Estimates for ideal, clean interfaces

At the ML-r2SCAN+rVV10 level, a film of Pnma SrY2O4 (001) on I4/mmm Sr4As2O (001) shows a work of separation of 0.85 J/m².

According to ML-r2SCAN+rVV10, a film of Fd-3m YPt2 (111) on P4_2/mnm MgF2 (101) (remark: this method failed a lab check: work of separation) has a work of separation of 1.3 J/m².

According to ML-r2SCAN+rVV10, a film of I222 Ag2BaSnSe4 (001) on Fm-3m KF (100) has a work of separation of 0.23 J/m².

At the ML-r2SCAN+rVV10 level, a film of R-3c Al2O3 (0001) on R3m KNO3 (11-20) shows a work of separation of 1.04 J/m².